Estimated by a model fitted to DFT

Q: What does ML-estimated r2SCAN+rVV10 give for Cmcm CaPtO3(011) on Fm-3m PbSe(100)?
A: The interface separation energy is 1.3 J/m².